Task: estimate the ML-DFT-r2SCAN result for C6H26N4O10S2 [#2].
Answer: electron effective mass 1.00 m_e

Q: What does ML-DFT-HSE06 give for oxygen-site chlorine (Cl_O) in Bi6O20P4Sr [#2] (remark: further charges may be stable)?
A: The (+1/0) level relative to the valence band maximum is 3.96 eV.

Q: What does ML-DFT-r2SCAN give for indium dissolved at low concentration in Pt?
A: The E_sol relative to the pure solute element is -1.69 eV.

Q: What does ML-r2SCAN+rVV10 with HSE06 band edges give for Fm-3m magnesium stannide (111) contacted by Fm-3m zirconium nitride (100) (remark: this method failed a lab check)?
A: The φ_Bn is -0.17 eV.

Q: What does ML-r2SCAN with HSE06's shift give for a-Te16.7Hf16.7O66.7 (remark: a learned potential made the glass; this method failed a lab check)?
A: The predicted Tauc gap energy E_T is 3.87 eV.

Q: What does ML-DFT-r2SCAN give for amorphous Si32O44C24 at 2.136 g/cm³ (remark: a learned potential made the glass)?
A: The static relative permittivity ε_r is 4.57.

Task: estimate the ML-r2SCAN+rVV10 with HSE06 band edges result for the Fm-3m chromium nitride (100)/Fdd2 gold(III) oxide (110) interface.
Answer: VBO (CrN relative to Au2O3) 0.33 eV

Task: estimate the ML-DFT-r2SCAN result for tin dissolved at low concentration in body-centered cubic Ta.
Answer: E_sol relative to the pure solute element -0.36 eV

Q: What does ML-DFT-r2SCAN give for CoGaMnZn [#216]?
A: The ω_p is 5.26 eV.

Q: What does ML-r2SCAN with HSE06 band edges give for a native oxygen interstitial (O_i) in BaO9SW2 [#4] (remark: further charges may be stable)?
A: The (+1/0) level relative to the valence band maximum is 1.45 eV.

Q: What does ML-r2SCAN+rVV10 with HSE06 band edges give for monolayer antimonene on Ru(10-11) (remark: this method failed a lab check)?
A: The φ_Bn is 0.95 eV.

Q: What does ML-DFT-HSE06 give for Mg2OS [#59]?
A: The predicted E_gap is 4.43 eV.